Neural-network predictions for possibly hypothetical materials (not calculations).

Within ML-r²SCAN, RaCo2Zn (Pmma) is found to have a shear modulus of 20.0 GPa.
Li3YBi2S6 (C2/m) was studied in ML-r²SCAN, where its shear modulus equals 28.2 GPa.
Pb3Re4O12 (R-3m) was studied in ML-r²SCAN, where its shear modulus equals 90 GPa.
Pa2CoB10 (Pbam) was studied in ML-r²SCAN, where its shear modulus equals 185 GPa.
Within ML-r²SCAN, Mg2NiIrO6 (P21/c) is found to have a shear modulus of 76 GPa.
Within ML-r²SCAN, K4Na8Be3F18 (P-31c) is found to have a shear modulus of 24.0 GPa.
Ba2MgAu3Zn4 (I4mm) was studied in ML-r²SCAN, where its shear modulus equals 13.2 GPa.
Within ML-r²SCAN, TcGaC2 (P63/mmc) is found to have a shear modulus of 173 GPa.
Within ML-r²SCAN, GaSi (F-43m) is found to have a shear modulus of 22.3 GPa.
Ba8Hf14Mg7Sn2O45 (P-1) was studied in ML-r²SCAN, where its shear modulus equals 73 GPa.
Within ML-r²SCAN, Li12Mg5Zn4S15 (Imm2) is found to have a shear modulus of 29.6 GPa.
Within ML-r2SCAN+rVV10, Ba2HgS5 (Pnma) is found to have a shear modulus of 17.5 GPa.
MgMnSb2 (P4/nmm) was studied in ML-r²SCAN, where its shear modulus equals 24.1 GPa.
Within ML-r²SCAN, CsTi2TaS6 (P-6c2) is found to have a shear modulus of 17.9 GPa.
Within ML-r2SCAN+rVV10, Y8Bi3PTe4 (R-3m) is found to have a shear modulus of 39.6 GPa.
Within ML-r²SCAN, CsSr3Te8Ir4 (P-1) is found to have a shear modulus of 18.8 GPa.
BaSrPdAg (Amm2) was studied in ML-r²SCAN, where its shear modulus equals 15.2 GPa.
Within ML-r²SCAN, TiNi4Ir (C2/m) is found to have a shear modulus of 97 GPa.
Cu2CdSnTeS3 (Cm) was studied in ML-r2SCAN+rVV10, where its shear modulus equals 22.8 GPa.
Within ML-r²SCAN, LiDy2Al7C7 (P-3m1) is found to have a shear modulus of 121 GPa.
Within ML-r²SCAN, Co3Zn (Pm-3m) is found to have a shear modulus of 64 GPa.
Within ML-r²SCAN, Nb2NiGa3 (P63/mmc) is found to have a shear modulus of 108 GPa.
Zr2Pd3 (Cmcm) was studied in ML-r²SCAN, where its shear modulus equals 38.6 GPa.
Within ML-r2SCAN+rVV10, C34H32CuTi6O6 (P-1) is found to have a shear modulus of 8.9 GPa.